Machine-learning estimates for real and hypothetical materials (not calculations).

According to ML-DD-RSH-CAM, an O vacancy in orthorhombic RbCdP3O9 (Pnma) (remark: further charges may be stable) has a transition level above valence band (+1/0) of 4.20 eV.
At the ML-r2SCAN with HSE06 band edges level, Co at the Ga position in rhombohedral InGaO3 (R-3) (in the growth regime where the defect forms most readily) (remark: further charges may be stable) shows a formation energy with Fermi level in mid gap of 0.42 eV.
At the ML-r2SCAN+rVV10 level, FrNbOCl4 (C2) shows a predicted band gap of 2.83 eV.
At the ML-HSE06 with spin-orbit coupling where it matters, over all directions level, CeAgVO5 (C2/c) shows a mean electron effective mass of 26.2 electron masses.
At the ML-r²SCAN level, Pd3Ag2Au4 (P31m) shows a shear modulus of 38.6 GPa.
According to ML-r2SCAN+rVV10 with HSE06 band edges, Be in an interstitial position in trigonal SnSeS (P3m1) (in the growth regime where the defect forms most readily) (remark: further charges may be stable) has a formation energy with Fermi level in mid gap of 0.19 eV.
According to ML-r²SCAN, TiHfO4 (I-4m2) has a mean electron effective mass of 0.83 electron masses.
According to ML-HSE06+SOC, Ga0.8125Al0.1875As/Ga0.0625Al0.9375As, strained to InP (001) (remark: this method failed a lab check) has a hole barrier from the first layer into the second of 0.44 eV.
At the ML-r2SCAN with HSE06 band edges level, a ScZn contact on β-Ga2O3 (100) (remark: this method failed a lab check) shows an electron barrier of 0.00 eV.
According to ML-r2SCAN+U and HSE06, triclinic V2Sb2OsRuO12 (P-1) has a static dielectric constant of 28.2.
At the ML-r2SCAN+rVV10 level, Rb7YAg8Te2S7 (Pnma) shows a predicted band gap of 1.57 eV.
At the ML-r2SCAN+rVV10 level, amorphous La2O3/Bi2O3-doped TiO2 (14.1 mol% La2O3 and 3.5 mol% Bi2O3) (remark: a learned potential made the glass) shows a density of 5.01 g/cm³.
According to ML-r2SCAN+rVV10 with HSE06 band edges, 1L-PtSe2 supported on NiTe2 (remark: this method failed a lab check) has an electron barrier of 0.68 eV.
According to ML-r2SCAN with HSE06 band edges, B at the Si position in triclinic CaAl2Si2O8 (CAS2) (P-1) (in the growth regime where the defect forms most readily) (remark: further charges may be stable) has a formation energy with Fermi level in mid gap of 0.96 eV.
At the ML-r²SCAN level, amorphous Al0.8Zr0.1Hf0.1O1.6 (remark: a learned potential made the glass) shows a static dielectric constant of 11.1.
According to ML-r2SCAN+rVV10, Y (0001)/V2C (111) (ζ-Fe2N type) (remark: this method failed a lab check) has a work of separation of 3.19 J/m².
According to ML-r2SCAN with HSE06 band edges, H in an interstitial position in orthorhombic PtF4 (platinum tetrafluoride) (Fdd2) (in the growth regime where the defect forms most readily) (remark: further charges may be stable) has a formation energy with Fermi level in mid gap of 0.61 eV.
At the ML-r²SCAN level, a solid solution of antimony in palladium at a temperature of 500 K shows a free energy of segregation to grain boundaries of -0.38 eV.
At the ML-r2SCAN with HSE06's shift level, amorphous La0.38Zr0.25Al0.19Hf0.18OxNy (N/(N+O) = 0.35) (remark: a learned potential made the glass; this method failed a lab check) shows a predicted Tauc gap of 3.48 eV.
According to ML-r²SCAN, a TaPt3 contact on InGaAs2 (001) has an interface energy of 1.03 J/m².
According to ML-r2SCAN+D3, amorphous S11Se71Si18 (remark: a learned potential made the glass) has a predicted gap without tail states of 1.92 eV.
According to ML-r²SCAN, the (100) surface of tetragonal BaSrAg4Te2Se2 (I41/amd) has an ionization potential of 4.73 eV.
At the ML-r²SCAN level, trigonal Ba2Nb2PbO9 (P3) shows a hole mass of 5.0 m_e.
At the ML-r²SCAN level, AlCo5Ni15As3 (Pnma) shows a predicted band gap of 0.00 eV.
According to ML-r2SCAN and r2SCAN+rVV10, C6H6AgClO4 (Cmcm) has a static dielectric constant of 5.15.
At the ML-r2SCAN+rVV10 level, tetragonal Tl2ZnSiS4 (I-4) shows a mean lattice thermal conductivity with one isotope of each element at 300 K by the Boltzmann equation in r2SCAN of 0.47 W/(m K).
According to ML-r2SCAN with HSE06's shift, amorphous Ti66Nb34 oxide (remark: a learned potential made the glass; this method failed a lab check) has a predicted Tauc gap of 4.04 eV.
According to ML-HSE, PrMo3S4 (Pm-3n) (remark: 4f levels left out) has a predicted band gap of 0.00 eV.
According to ML-r2SCAN+rVV10, P63mc CdS(11-20) on I-42d CuPN2(100), fit 3 (remark: this method failed a lab check) has a work of separation of 0.97 J/m².
According to ML-r²SCAN, orthorhombic Fe2Al4O9 (Pbam) has a mean linear thermal expansion at 300 K of 4.9 ppm/K.
According to ML-HSE, the (10-10) surface of trigonal BiCrTeO6 (P-31c) (from the bulk band edges) has an ionization potential of 6.59 eV.
According to ML-r2SCAN+rVV10, monoclinic SrAg2SiTe3S (C2/m) (remark: without LO-TO splitting) has a highest zone-center phonon frequency of 504 cm⁻¹.